Machine-learning estimates, not calculations

At the surrogate r2SCAN+rVV10 level, I4/mcm Fe2B(001) on Im-3m Li(110) shows a work of separation of 2.6 J/m2.
According to surrogate r2SCAN+rVV10, a Mo3Ga(100)/SrY2O4(001) junction (remark: this method failed a lab check: work of separation) has a work of separation of 1.7 J/m2.
According to surrogate r2SCAN+rVV10, a TaIrTe4(001)/WN(0001) junction has a work of separation of 1.55 J/m2.
According to surrogate r2SCAN+rVV10, an Y5Ge3(10-10)/HoRh(111) junction has a work of separation of 3.05 J/m2.
According to surrogate r2SCAN+rVV10, the Re(0001)–InTaO4(010) (wolframite type) interface (remark: this method failed a lab check: a work of adhesion's change between two substrates) has a work of separation of 1.89 J/m2.
At the surrogate r2SCAN+rVV10 level, a NiTe2(0001)/Pt(100) junction shows a work of separation of 2.51 J/m2.
According to surrogate r2SCAN+rVV10, a Mo2N(101)/FeNi(101) junction has a work of separation of 4.56 J/m2.
At the surrogate r2SCAN+rVV10 level, a Cr3C2(001)/NiSb2(101) junction shows a work of separation of 2.67 J/m2.
At the surrogate r2SCAN+rVV10 level, a ScSb(100)/HfRu(110) junction shows a work of separation of 2.41 J/m2.
At the surrogate r2SCAN+rVV10 level, a PdCu3(111)/FeNi3(111) junction shows a work of separation of 4.18 J/m2.
At the surrogate r2SCAN+rVV10 level, a Nb(110)/CoPt(100) junction shows a work of separation of 5.24 J/m2.
According to surrogate r2SCAN+rVV10, P-3m1 HfSe2(0001) on Cmc21 K2Se3(110) has a work of separation of 0.26 J/m2.